Estimates, from a fitted model

For each compound: ML-estimated band gap [eV]; ML-estimated polycrystalline Young's modulus [GPa]; ML-estimated volume per atom [Å³ per atom]
CsO4Pr 3.46 44.3 18.61
B3Ca4O14Pt2Y 2.56 134 11.58
As1.9BaSb0.1Zn2 0.27 78 23.5
AgBiEuSe3 0.93 51 26.7
V2Te1.73W0.27O9 2.26 85 13.26
K6NbOP3 1.62 26.8 28.5
CsSnCl0.6Br2.4 2.01 23.1 37.9
B21Cs8KO36 6.45 52 13.97
Cs2GeP2 1.74 22.6 34.1
Rb3Ge3Sr2O12 [C2/c] 4.51 62 16.76
Cu3Bi2Cl6O27 2.73 39.5 14.10
CsLaSn0.94Ge0.06S4 3.02 30.9 29.9
Ba2MnAg1.86Se0.8S1.2O2 1.40 83 19.60
Zn0.59Hg0.41Se 0.98 58 24.9
BeGeP2 1.83 159 17.40
Ba0.82Sr1.18ZnWO6 [I4/m, no. 87] 3.60 144 12.94
BiCaO6Ru 1.00 105 13.50
Ce2MnS2Se6W2 0.87 75 22.9
Ni0.94Zn0.06O 3.87 225 9.17
MgO4Sc2 5.87 205 11.70
Cu2NbO5 2.27 107 12.17
Cu1.74Ca0.06O 2.22 42.4 12.80
Pb0.8Sn0.2I2 2.24 18.9 41.1
K1.88Cs0.12Se 2.09 21.6 37.9